Surrogate-model predictions for materials that may not exist:

Q: What does ML-r2SCAN+rVV10 give for a Pm-3m BaNbO3(111)/Fm-3m cesium zirconium chloride (110) junction (remark: this method failed a lab check)?
A: The work of separation W_sep is 0.98 J m⁻².

Q: What does ML-r2SCAN+rVV10 give for a Pnma scandium aluminate (100)/Fd-3m HfW2(110) junction (remark: this method failed a lab check)?
A: The work of separation W_sep is 2.66 J m⁻².

Q: What does ML-r2SCAN+rVV10 give for R-3m BaTiF6(01-12) on Fddd Sc2S3(001) (remark: this method failed a lab check)?
A: The work of separation W_sep is 0.66 J m⁻².

Q: What does ML-r2SCAN+rVV10 give for a P6_3/mmc zirconium(0001)/Pnma barium iodide (001) junction (remark: this method failed a lab check)?
A: The work of separation W_sep is 0.84 J m⁻².

Q: What does ML-r2SCAN+rVV10 give for Fd-3m Si(100) on R-3m BaTiF6(01-12) (remark: this method failed a lab check)?
A: The work of separation W_sep is 0.54 J m⁻².

Q: What does ML-r2SCAN+rVV10 give for a Pm-3m LaZn(110)/Fddd RuGa2(010) junction (remark: this method failed a lab check)?
A: The work of separation W_sep is 2.83 J m⁻².

Task: estimate the ML-r2SCAN+rVV10 result for P-3m1 SiTe2(0001) on Pnma LaLuO3(100) (remark: this method failed a lab check).
Answer: work of separation W_sep 0.39 J m⁻²

Task: estimate the ML-r2SCAN+rVV10 result for a P-3m1 lanthanum oxyselenide (0001)/R-3m RbTmO2(0001) junction (remark: this method failed a lab check).
Answer: work of separation W_sep 0.18 J m⁻²

Task: estimate the ML-r2SCAN+rVV10 result for a P6_3/mmc Nb2AlC(0001)/P2_12_12_1 silver metasilicate (011) junction (remark: this method failed a lab check).
Answer: work of separation W_sep 3.28 J m⁻²

Q: What does ML-r2SCAN+rVV10 give for Cmcm CaAg(001) on Fm-3m Ag(110) (remark: this method failed a lab check)?
A: The work of separation W_sep is 1.97 J m⁻².

Q: What does ML-r2SCAN+rVV10 give for a R-3m silver indium oxide (01-12)/Fm-3m lanthanum(100) junction (remark: this method failed a lab check)?
A: The work of separation W_sep is 3.41 J m⁻².

Task: estimate the ML-r2SCAN+rVV10 result for P63/mmc Ti3Al(10-10) on F-43m TiNiSn(110) (remark: this method failed a lab check).
Answer: work of separation W_sep 3.69 J m⁻²